Machine-learning estimates, not calculations

According to surrogate HSE06, a vacancy on the Zr sublattice next to a single C atom replacing O in monoclinic ZrO2 has a complex binding energy, C_O(+3) + v_Zr(-4) → C_O–v_Zr(-1) of 4.81 eV.
According to surrogate HSE06, substitutional As on the N site adjacent to Hf on the Al sublattice in wurtzite AlN (remark: shallow levels aren't counted) has a E(+2/+1) − E_VBM of 0.74 eV.
At the estimated HSE06 level, a nearest-neighbor pair of Ge in place of one Si atom and Cl substituting for Si in silicon shows a fixed-charge binding energy (q = +2) of 0.25 eV.
At the ML-HSE06 level, the first-neighbour pair formed by the Ca-on-Ge substitution and interstitial Cr in rutile GeO2 shows a binding energy in the neutral charge state of 6.06 eV.
At the ML-predicted HSE06 level, Nb substituting for Si paired with the Cd_Si substitutional defect at nearest-neighbour distance in β-Si3N4 shows a binding energy (positive if they attract) (Cd_Si(-2) + Nb_Si(0) → Cd_Si–Nb_Si(-2)) of 0.34 eV.
According to ML-HSE06, a complex of Li at a B site and Nb replacing a B atom in cubic BN has an energy gain upon Li_B(-2) + Nb_B(0) → Li_B–Nb_B(-2) of 0.68 eV.
At the surrogate HSE06 level, O occupying one C site and Te on the Si sublattice on neighbouring sites in 4H-SiC shows a charge-conserving binding energy for O_C(+1) + Te_Si(+1) → O_C–Te_Si(+2) of 2.17 eV.
At the estimated r2SCAN level, the 0 state of mobile interstitial Te in HfZrO4 (space group Pc) (ordered ferroelectric) shows a migration barrier of 1 eV.